Please note that all values here are machine-learned estimates of the indicated method's results, not actual calculations or measurements. Some random noise has been added.

Property: defect-pair binding energy; system: the nearest-neighbour configuration of an interstitial Pt atom and Sr at a site normally held by W in bulk 2H-WSe2 (remark: all defects neutral); ML-estimated HSE06 value: 1.7 eV.
The predicted defect binding energy (pair and separate parts all uncharged, positive means bound) for a single Sc interstitial paired with Na at a site normally held by B at nearest-neighbour distance in zinc-blende BAs, using ML-estimated HSE06, is about 3.67 eV.
Question: For amorphous La0.8Si0.2O1.6 on Si(001) with a substitutional C atom at the interface (remark: an idealized interface; a learned potential made the glass), what is the interfacial dopant segregation energy in ML-estimated r2SCAN? Answer: -0.52 eV.
Going by ML-estimated HSE06, the neutral-pair binding energy (positive when the pair is more stable than its separate neutral parts) for one P atom in place of a host C atom directly beside Sb substituting for Si in SiC (F-43m) should be 0.6 eV.
Using ML-estimated HSE06, we find that the binding energy for the first-neighbour pair formed by a single Ag interstitial and the Hf interstitial in Si (remark: all defects neutral) is about 1.01 eV.
The predicted binding energy (separated minus paired, all defects neutral) for Ge at a site normally held by N immediately neighbouring Sc at a site normally held by N in orthorhombic Si2N2O, using ML-estimated HSE06, is about 1.88 eV.
Turning to substitutional N on the Ge site at the buried interface of PdIn-covered Ge(001) (remark: an idealized interface), the ML-estimated r2SCAN dopant segregation energy (best interface site relative to the semiconductor interior, negative if the interface is preferred) amounts to -1.63 eV.
The ML-estimated r2SCAN number for the work of adhesion (energy per area to part the interface into relaxed surfaces, leaving the impurity where the energy is lower) of the Ru(0001)/LaAlO3(10-14) (rhombohedral perovskite structure) interface after the addition of B at 0.20 monolayer coverage (remark: not checked against measurements) is 1.32 J/m2.
The short answer is that the ML-estimated r2SCAN segregation energy (dopant energy at the best interface site minus that inside the semiconductor) for Al on the Si sublattice at the plane of contact between amorphous SrO and SiGe(001) (remark: an idealized interface; a learned potential made the glass) is -0.2 eV.
For Ir(111) deposited over 0.44 ML of B on Al-ended Ti3AlC2(0001) (312 MAX structure) (remark: this method has passed no lab check, and failed one on pairs that react), the relaxed work of separation (impurity left on the energetically preferred surface) expected from ML-estimated r2SCAN+rVV10 is 4.1 J/m².
Note on Ru occupying one Si site with Cl on a host lattice site as its nearest neighbour in Si: neutral-pair binding energy (positive when the pair is more stable than its separate neutral parts) with ML-estimated HSE06 is about 1.7 eV.
Within the ML-estimated r2SCAN approximation, the film-substrate work of separation (including relaxation, with the impurity remaining on the surface where it is more stable) for Cr(110) on orthorhombic perovskite-type YAlO3(001) with 1.2e15 atoms/cm² of Cr where the two meet (remark: not checked against measurements) takes the value 1.9 J/m2.
